These calculated values have been blurred a little, so none is exact

polar orthorhombic hafnium oxide in Pca2₁, Sr(Hf)–Ti(Hf) complex
functional: approximate hybrid DFT (HSE06)
remark: the host may rearrange around Sr_Hf–Ti_Hf(+1); the host may rearrange around Sr_Hf(+1)
binding energy (positive if they attract) (Sr_Hf(+1) + Ti_Hf(0) → Sr_Hf–Ti_Hf(+1)): 0.52 eV

4H-SiC in P63mc, F on C's site next to Sc on Si's site
functional: approximate hybrid DFT (HSE06)
binding energy (positive if they attract) (F_C(+2) + Sc_Si(-1) → F_C–Sc_Si(+1)): 2.43 eV

alpha-alumina, La(Al)–Zn(Al) complex
functional: approximate hybrid DFT (HSE06)
binding energy (positive if they attract) (between neutral defects): 0.7 eV

diamond cubic Si in Fd-3m, Al on Si's site next to Te on Si's site
functional: approximate hybrid DFT (HSE06)
binding energy (positive if they attract) (Fermi level at the conduction band's bottom): 1.06 eV

baddeleyite (zirconia), Ca(Zr)–V(O) complex
functional: approximate hybrid DFT (HSE06)
binding energy (positive if they attract) (Ca_Zr(-2) + v_O(0) → Ca_Zr–v_O(-2)): 0.59 eV

Ga2O3 in C2/m, Ti migration by the vacancy mechanism, β-phase, on Ga's site, paired with a vacancy of Ga, charge -2
functional: approximate hybrid DFT (HSE06)
migration barrier (along [0 1 0]): 2.06 eV

HfSiO4 in I41/amd, Ti on Hf's site next to a vacancy of O
functional: approximate hybrid DFT (HSE06)
transition level above valence band (-1/-2): 6.07 eV